Output of a DFT surrogate (not calculations).

[ML-r2SCAN+U] ZnLuO₃ in P2₁/c: average linear thermal expansion coefficient at 300 K = 7.4 ppm/K
[ML-r2SCAN, quasi-harmonic to first order] Co₂Mn₈C in Pmmm: r²SCAN orientation-averaged coefficient of linear thermal expansion at 300 K = 12.2 ppm/K
[ML-r2SCAN+rVV10, quasi-harmonic to first order] Ti5Fe2Ir8In2Si3 in C2/m: r²SCAN orientation-averaged coefficient of linear thermal expansion at 300 K = 7.1 ppm/K
[ML-DFT-r2SCAN] Cu2HgSnS4 in I-42m: average linear thermal expansion coefficient at 300 K = 9.8 ppm/K
[ML-r2SCAN, quasi-harmonic to first order] Ru₂Hf₃Mg in P4/mmm: r²SCAN orientation-averaged coefficient of linear thermal expansion at 300 K = 7.7 ppm/K
[ML-DFT-r2SCAN] In₄NiLi in I4/mcm: average linear thermal expansion coefficient at 300 K = 22.5 ppm/K
[ML-DFT-r2SCAN] V₃HfS₆ in Amm2: average linear thermal expansion coefficient at 300 K = 9.8 ppm/K
[ML-r2SCAN, quasi-harmonic to first order] CaTcSiO5 in Pccn: r²SCAN orientation-averaged coefficient of linear thermal expansion at 300 K = 6.0 ppm/K
[ML-r2SCAN, quasi-harmonic to first order] Ba₂CN₂Br₂ in C2/m: r²SCAN orientation-averaged coefficient of linear thermal expansion at 300 K = 17.2 ppm/K
[ML-r2SCAN+U] MnAs₂O₄ in I4₁md: average linear thermal expansion coefficient at 300 K = 10.5 ppm/K
[ML-r2SCAN, quasi-harmonic to first order] Al₅Pd₃Sr in Cmcm: r²SCAN orientation-averaged coefficient of linear thermal expansion at 300 K = 11.6 ppm/K
[ML-DFT-r2SCAN] Mo2P3 in C2/m: average linear thermal expansion coefficient at 300 K = 6.6 ppm/K